Machine-learning estimates (not calculations).

intermetallic V$_{5}$W$_{8}$ (space group No. 2); ML-r²SCAN; g(E$_{F}$) 0.578 per eV per atom
intermetallic Ca$_{6}$Sr$_{3}$Mg (space group No. 11); ML-r²SCAN; g(E$_{F}$) 0.96 per eV per atom
intermetallic Ir$_{3}$Pd (space group No. 129); ML-r²SCAN; g(E$_{F}$) 1.04 per eV per atom
La6Sb5Te (space group C2/m); ML-r2SCAN+rVV10; g(E$_{F}$) 0.228 per eV per atom
intermetallic Mg$_{4}$Au$_{5}$Ga (space group No. 123); ML-r²SCAN; g(E$_{F}$) 0.266 per eV per atom
Mn3Mo2W3 (space group Ima2); ML-r²SCAN; g(E$_{F}$) 0.648 per eV per atom
TmHfN2 (space group P63/mmc); ML-r²SCAN; g(E$_{F}$) 0.295 per eV per atom
YCu2Ge2 (space group I4/mmm); ML-r²SCAN; g(E$_{F}$) 0.218 per eV per atom
TiPd$_{3}$P$_{2}$ (titanium palladium phosphide) (space group No. 12); ML-r²SCAN; g(E$_{F}$) 0.420 per eV per atom
YNb$_{4}$Sn$_{2}$Se$_{16}$ (yttrium niobium tin selenide) (space group No. 164); ML-r2SCAN+rVV10; g(E$_{F}$) 0.279 per eV per atom
intermetallic Hf$_{2}$TiSn$_{2}$ (space group No. 127); ML-r²SCAN; g(E$_{F}$) 0.449 per eV per atom
Cu$_{2}$InSi (copper indium silicide) (space group No. 59); ML-r²SCAN; g(E$_{F}$) 0.283 per eV per atom
Y$_{2}$Zr$_{4}$Ga$_{3}$O$_{3}$ (yttrium zirconium gallium oxide) (space group No. 15); ML-r²SCAN; g(E$_{F}$) 0.383 per eV per atom
CaIn2Sn (space group P4/mmm); ML-r²SCAN; g(E$_{F}$) 0.442 per eV per atom
intermetallic Ca$_{6}$Al$_{6}$Zn$_{5}$Pd$_{2}$ (space group No. 156); ML-r²SCAN; g(E$_{F}$) 0.404 per eV per atom
intermetallic BaYAg$_{4}$Zn$_{2}$ (space group No. 187); ML-r²SCAN; g(E$_{F}$) 0.583 per eV per atom
SrCu6Sn2 (space group P4/mmm); ML-r²SCAN; g(E$_{F}$) 0.303 per eV per atom
TaTi$_{3}$Cr$_{2}$Te$_{2}$Se$_{6}$ (space group No. 113); ML-r2SCAN+rVV10; g(E$_{F}$) 0.352 per eV per atom
ScTiCo (space group P-62m); ML-r²SCAN; g(E$_{F}$) 1.18 per eV per atom
ZrTaZnC (zirconium tantalum zinc carbide) (space group No. 187); ML-r²SCAN; g(E$_{F}$) 0.459 per eV per atom
Ca$_{8}$Pt$_{2}$Si (calcium platinum silicide) (space group No. 8); ML-r²SCAN; g(E$_{F}$) 0.516 per eV per atom
Hf$_{6}$ScSn$_{2}$Ge$_{7}$Ir$_{4}$ (space group No. 1); ML-r²SCAN; g(E$_{F}$) 0.282 per eV per atom
SrLu2AlO (space group P4/mmm); ML-r2SCAN+rVV10; g(E$_{F}$) 0.384 per eV per atom
intermetallic AuZn$_{15}$ (space group No. 187); ML-r²SCAN; g(E$_{F}$) 0.174 per eV per atom